1. orthorhombic cesium metaphosphate (CsPO3) [Cmce]: ML-r2SCAN hole effective mass m_h* 8.4 m_e
2. cubic Cu3 O4 Ta1 [I23]: ML-r2SCAN+U hole effective mass m_h* 5.5 m_e
3. rhombohedral K3 Se8 U1 Y3 [R-3m]: ML-r2SCAN+rVV10 hole effective mass m_h* 6.6 m_e
4. tetragonal F4 Rb1 Tl1 [I4_1/a]: ML-r2SCAN+rVV10 hole effective mass m_h* 14.2 m_e